Output of a DFT surrogate for materials that may not exist (not simulated directly).

With ML-DFT-r2SCAN, we obtain for Mg2Ge2As3P (C2, No. 5) an effective mass of a hole (m*h) of 0.39 m₀.
With ML-DFT-r2SCAN, we obtain for LiSrInF6 (P312, No. 149) an effective mass of a hole (m*h) of 15.4 m₀.
Calculations on a C(O) center in double perovskite La2MgPtO6 with ML-DFT-HSE06 (remark: further charges may be stable) yield a (0/−) defect level above the top of the valence band of 2.37 eV.
With ML-DFT-r2SCAN, we obtain for Mg16Hf15RuO48 (R3, No. 146) a predicted E_gap of 1.10 eV.